Values estimated by a neural network (not simulated directly).

monoclinic LaAu2O4(100) surface (C2/c)
functional: ML-RPBE
adsorption energy of atomic nitrogen at the GGA-RPBE level: 2.00 eV

monoclinic Ba3Mg2As5Se15 (Cc)
functional: ML-DFT-r2SCAN
remark: without LO-TO splitting
highest phonon wavenumber at q = 0 (without LO–TO splitting): 315 cm-1